Q: What does ML-r2SCAN+rVV10 give for amorphous silicon phosphorus oxynitride (Si0.67P0.33O1.521N0.429) (remark: a learned potential made the glass)?
A: The E_form is -2.30 eV atom⁻¹.

Task: estimate the ML-r2SCAN result for amorphous La0.76P0.24 (remark: a learned potential made the glass).
Answer: E_form -0.69 eV atom⁻¹

Task: estimate the ML-r2SCAN+rVV10 result for amorphous La0.65S0.2P0.11Ga0.04 (remark: a learned potential made the glass).
Answer: E_form -1.13 eV atom⁻¹

Task: estimate the ML-r2SCAN+rVV10 result for amorphous Si0.59Ge0.24W0.17O2.17 (remark: a learned potential made the glass).
Answer: E_form -2.50 eV atom⁻¹

Task: estimate the ML-r2SCAN+rVV10 result for amorphous Se0.5Ge0.36S0.1In0.04 (remark: a learned potential made the glass).
Answer: E_form -0.22 eV atom⁻¹

Q: What does ML-r2SCAN+rVV10 give for amorphous Se0.57S0.25Ge0.09Ga0.09 (remark: a learned potential made the glass)?
A: The E_form is -0.14 eV atom⁻¹.

Task: estimate the ML-r2SCAN+rVV10 result for amorphous B45Y31H24 at 2.087 g/cm³ (remark: a learned potential made the glass).
Answer: E_form -0.43 eV atom⁻¹

Task: estimate the ML-r2SCAN+rVV10 result for amorphous Sn64Zn15Hf11Ga10 oxide (remark: a learned potential made the glass).
Answer: E_form -1.98 eV atom⁻¹

Task: estimate the ML-r2SCAN result for amorphous Co0.74Ta0.21Si0.05 (remark: a learned potential made the glass).
Answer: E_form 0.01 eV atom⁻¹

Q: What does ML-r2SCAN+rVV10 give for amorphous Se0.62S0.22Ag0.16 (remark: a learned potential made the glass)?
A: The E_form is 0.10 eV atom⁻¹.

Q: What does ML-r2SCAN+rVV10 give for amorphous W0.53Ta0.47O2.77 (remark: a learned potential made the glass)?
A: The E_form is -2.57 eV atom⁻¹.

Task: estimate the ML-r2SCAN+rVV10 result for amorphous Si0.57Hf0.28La0.15O1.93 (remark: a learned potential made the glass).
Answer: E_form -3.29 eV atom⁻¹